Estimates for ideal, clean interfaces

Calculations on Fd-3m LuRh2(111) covered by P6_3/mmc ruthenium(0001) with ML-predicted r2SCAN+rVV10 yield a work of separation of 4.87 J/m².

Calculations on P-4m2 AlInAs2(112) [zincblende (110)] covered by Fm-3m cesium zirconium chloride (110) with ML-predicted r2SCAN+rVV10 yield a work of separation of 0.19 J/m².